According to ML-DFT (r2SCAN), Mg<sub>3</sub>AgSr<sub>2</sub> in Cm has a reflectivity at 450 nm of 69.5 %.